ZnIn4Sn3Rh3 [I4/mmm]
functional: ML-r2SCAN
resistivity at 300 K: 36.2 μΩ cm